Y2MnNi2 (space group Immm) | ML-DFT-r2SCAN | average linear thermal expansion coefficient at room temperature 12.4 ppm/K
V10Cr20Mo3C9 (space group P312) | ML-DFT-r2SCAN | average linear thermal expansion coefficient at room temperature 6.0 ppm/K
Zr13Si7Pb2C5 (space group Imm2) | ML-r2SCAN, quasi-harmonic to first order | mean linear thermal expansion coefficient at room temperature from r2SCAN 7.3 ppm/K
Er2LuCr2Ru2C4 (space group Pbam) | ML-r2SCAN, quasi-harmonic to first order | mean linear thermal expansion coefficient at room temperature from r2SCAN 6.8 ppm/K
CaTa2O5(OH)2 (space group Amm2) | ML-r2SCAN, quasi-harmonic to first order | mean linear thermal expansion coefficient at room temperature from r2SCAN 7.8 ppm/K
Mg3AlSi3P7 (space group Cm) | ML-r2SCAN+rVV10 | average linear thermal expansion coefficient at room temperature 3.7 ppm/K
Sc2GaH3O3 (space group I4/mcm) | ML-r2SCAN+rVV10, quasi-harmonic to first order | mean linear thermal expansion coefficient at room temperature from r2SCAN 13.2 ppm/K
FeCr3Se6 (space group Fdd2) | ML-r2SCAN+rVV10, quasi-harmonic to first order | mean linear thermal expansion coefficient at room temperature from r2SCAN 11.8 ppm/K
Zr4HfC4 (space group I4/m) | ML-r2SCAN, quasi-harmonic to first order | mean linear thermal expansion coefficient at room temperature from r2SCAN 5.5 ppm/K
Ca2La2Al19Cu8 (space group I4/mmm) | ML-r2SCAN, quasi-harmonic to first order | mean linear thermal expansion coefficient at room temperature from r2SCAN 13.4 ppm/K
Li2MgSi (space group P-43m) | ML-r2SCAN, quasi-harmonic to first order | mean linear thermal expansion coefficient at room temperature from r2SCAN 26.3 ppm/K
Pt3Co (space group Fm-3m) | ML-DFT-r2SCAN | average linear thermal expansion coefficient at room temperature 10.6 ppm/K
Ag3TaS4 (space group Ccce) | ML-DFT-r2SCAN | average linear thermal expansion coefficient at room temperature 14.3 ppm/K
Sr3V5Pd10 (space group P6/mmm) | ML-DFT-r2SCAN | average linear thermal expansion coefficient at room temperature 12.7 ppm/K
Ca2Ni5Ge8Ir (space group Fm-3m) | ML-DFT-r2SCAN | average linear thermal expansion coefficient at room temperature 13.4 ppm/K
YSc7Zn4Ge4N16 (space group P212121) | ML-r2SCAN, quasi-harmonic to first order | mean linear thermal expansion coefficient at room temperature from r2SCAN 6.4 ppm/K